Estimates for ideal, clean interfaces

With surrogate r2SCAN+rVV10, we obtain for Fe(110) in contact with WC-terminated W₂C(110) (ζ-Fe2N type) (remark: this method has passed no lab check, and failed one on pairs that react) an ideal work of separation of 4.4 J m-2.
With surrogate r2SCAN+rVV10, we obtain for R-3m HgIn(01-12) on Fm-3m Rb2Se(111) (remark: this method failed a lab check: work of separation) an ideal work of separation of 0.5 J m-2.
With surrogate r2SCAN+rVV10, we obtain for ScAl₃(111) deposited on HfIr₃(110) an ideal work of separation of 5 J m-2.
With surrogate r2SCAN+rVV10, we obtain for TaAs₂(20-1) deposited on orthorhombic BaTiO₃(010) (remark: this method failed a lab check: work of separation) an ideal work of separation of 1 J m-2.
With surrogate r2SCAN+rVV10, we obtain for CoB(001) deposited on Nb₂C(201) an ideal work of separation of 4.7 J m-2.
Calculations on C2/m TaTe2(20-1) on P-6m2 MoP(10-10) with surrogate r2SCAN+rVV10 yield an ideal work of separation of 0.6 J m-2.
With surrogate r2SCAN+rVV10, we obtain for Fd-3m NdPt2(110) on P-4m2 AlInP2(112) [zincblende (110)] (remark: this method failed a lab check: work of separation) an ideal work of separation of 2.2 J m-2.
Calculations on Rh(111) deposited on Nb₂AlC(0001) with surrogate r2SCAN+rVV10 yield an ideal work of separation of 6.1 J m-2.
With surrogate r2SCAN+rVV10, we obtain for Ba₃V₂O₈(01-12) deposited on Mg₂Si(110) an ideal work of separation of 0.8 J m-2.
Calculations on Cmcm CrB(010) on Pmmn Ag3Sn(001) with surrogate r2SCAN+rVV10 yield an ideal work of separation of 2.9 J m-2.
Calculations on Fe(100) deposited on NdHg(110) with surrogate r2SCAN+rVV10 yield an ideal work of separation of 2.7 J m-2.
Calculations on ScPtSb(110) deposited on RbCl(110) with surrogate r2SCAN+rVV10 yield an ideal work of separation of 0.8 J m-2.